## non-crystalline Ca32.5Ba17.5O50
ML-r²SCAN+rVV10 results
remark: a learned potential made the glass
density ρ: 4.03 g/cm³

## non-crystalline Nb22.8Y6.2B1.9O69.1
ML-r²SCAN+rVV10 results
remark: a learned potential made the glass
density ρ: 4.50 g/cm³

## amorphous Cu27Zr41Ga21B11
ML-r2SCAN results
remark: a learned potential made the glass
density ρ: 6.96 g/cm³

## a-CoNiB (atomic ratio Co:Ni:B = 61:28:11)
ML-r2SCAN results
remark: a learned potential made the glass
density ρ: 8.63 g/cm³

## a-WNb (atomic ratio W:Nb = 55:45)
ML-r2SCAN results
remark: a learned potential made the glass
density ρ: 13.81 g/cm³

## non-crystalline Al19.7Si12.6B9.7O35.4N22.6
ML-r²SCAN+rVV10 results
remark: a learned potential made the glass
density ρ: 2.77 g/cm³

## a-FeNbB (atomic ratio Fe:Nb:B = 68:11:21)
ML-r2SCAN results
remark: a learned potential made the glass
density ρ: 7.52 g/cm³

## amorphous Hf90Cr6Si4 oxynitride with 50% N
ML-r²SCAN+rVV10 results
remark: a learned potential made the glass
density ρ: 9.58 g/cm³

## non-crystalline SnSiAsTe (atomic ratio Sn:Si:As:Te = 18:12:43:27)
ML-r²SCAN+rVV10 results
remark: a learned potential made the glass
density ρ: 5.23 g/cm³

## non-crystalline SbS (atomic ratio Sb:S = 26:74)
ML-r²SCAN+rVV10 results
remark: a learned potential made the glass
density ρ: 3.39 g/cm³

## non-crystalline Zr20.6Te10.2Ga3O66.2
ML-r²SCAN+rVV10 results
remark: a learned potential made the glass
density ρ: 5.36 g/cm³

## amorphous Hf60C33N7
ML-r2SCAN results
remark: a learned potential made the glass
density ρ: 12.35 g/cm³